Calculated results with some random noise added

{"compound": "4H-SiC", "space_group": "P63mc", "system": "Ga on Si's site next to Ga on Si's site", "method": "approximate HSE06", "binding energy of the complex for (Ga_Si-Ga_Si)^{-} from Ga_Si^{-} + Ga_Si^{0} (positive if bound) [eV]": 0.25}
{"compound": "alpha-GaN", "system": "C–Li defect pair (C_N–Li_i)", "method": "approximate HSE06", "remark": "the host may rearrange around C_N(+3)", "binding energy of the complex for Fermi energy at the valence band edge (positive if bound) [eV]": 0.23}
{"compound": "HfO2", "space_group": "No. 29", "system": "C–Ta defect pair (C_O–Ta_Hf)", "method": "approximate HSE06", "binding energy of the complex for Fermi energy at mid-gap (positive if bound) [eV]": 1.63}
{"compound": "ordered Hf0.5Zr0.5O2", "space_group": "No. 7", "system": "F–O defect pair (F_O–O_i), an ordered alloy", "method": "approximate HSE06", "remark": "F_O–O_i(-1) has rearranged away from the named sites", "binding energy of the complex for Fermi energy at mid-gap (positive if bound) [eV]": 0.63}
{"compound": "diamond cubic Si", "space_group": "Fd-3m", "system": "Al on Si's site next to Au on Si's site", "method": "approximate HSE06", "binding energy of the complex for Fermi energy at mid-gap (positive if bound) [eV]": 0.66}
{"compound": "sapphire (Al2O3)", "system": "Ga–O defect pair (Ga_Al–O_i)", "method": "approximate HSE06", "remark": "some electrons of Ga_Al–O_i(-4) may be the host's own; Ga_Al–O_i(-4) may not be converged; some electrons of Ga_Al(-2) may be the host's own", "binding energy of the complex for (Ga_Al-O_i)^{4-} from Ga_Al^{2-} + O_i^{2-} (positive if bound) [eV]": 0.47}
{"compound": "diamond-cubic Ge", "space_group": "No. 227", "system": "Al–vacancy defect pair (Al_Ge–Va_Ge)", "method": "approximate HSE06", "binding energy of the complex for (Al_Ge-Va_Ge)^{3-} from Al_Ge^{-} + Va_Ge^{2-} (positive if bound) [eV]": 0.9}
{"compound": "alpha-quartz SiO2", "system": "F–F defect pair (F_O–F_i)", "method": "approximate HSE06", "remark": "F_i can rearrange into a lower defect", "binding energy of the complex for (F_O-F_i)^{2-} from F_O^{-} + F_i^{-} (positive if bound) [eV]": -0.99}
{"compound": "wurtzite AlN", "system": "Ge–N defect pair (Ge_Al–N_i)", "method": "approximate HSE06", "binding energy of the complex for (Ge_Al-N_i)^{+} from Ge_Al^{+} + N_i^{0} (positive if bound) [eV]": 0.01}
{"compound": "monoclinic ZrO2", "space_group": "No. 14", "system": "La–La defect pair (La_Zr–La_Zr)", "method": "approximate HSE06", "remark": "the host may rearrange around La_Zr–La_Zr(0)", "binding energy of the complex for (La_Zr-La_Zr)^{0} from La_Zr^{0} + La_Zr^{0} (positive if bound) [eV]": 0.73}
{"compound": "beta-Si3N4", "space_group": "P63/m", "system": "C on Si's site next to interstitial O", "method": "approximate HSE06", "remark": "C_Si–O_i(+2) can rearrange into a lower defect; C_Si–O_i can rearrange into a lower defect; the host may rearrange around C_Si–O_i(+2)", "binding energy of the complex for (C_Si-O_i)^{2+} from C_Si^{+} + O_i^{+} (positive if bound) [eV]": 1.01}
{"compound": "bixbyite In2O3", "system": "O–O defect pair (O_i–O_i)", "method": "approximate HSE06", "binding energy of the complex for neutral defects (positive if bound) [eV]": 0.32}